crystal, space group, system, method, remark, result
Si₃Sb₂O₉, #176, -, ML-r²SCAN+rVV10, without LO-TO splitting, highest optical phonon frequency at Γ 1125 cm-1
amorphous Mg67Y22Si11 oxide, -, -, ML-DFT-r2SCAN, a learned potential made the glass, energy of formation -3.06 eV atom⁻¹
BeAg₂SiS₄, #121, "neutral point defect V_Ag, under silver-rich conditions", ML-DFT-r2SCAN, -, energy of formation 0.57 eV
monolayer WSSe (S side down)/Os(101̄0), -, -, ML-r²SCAN+rVV10, -, energy per unit area to separate the interface into unrelaxed slabs 1.57 J m-2
"a-GeTiOxNy (Ge:Ti = 94:6, O:N = 71:29)", -, -, ML-DFT-r2SCAN, a learned potential made the glass, predicted band gap including tail states 2.42 eV
MoInSe₂, #187, -, ML-DFT-r2SCAN, -, modulus of elasticity in shear 21.6 GPa
MoTi₃Bi₆O₁₈, #1, -, ML-DFT-HSE06, -, predicted electronic band gap 3.28 eV
Fe(110)–Si₂N₂O(110) interface, -, -, ML-r²SCAN+rVV10 with HSE06 band edges, -, n-type SBH 3.89 eV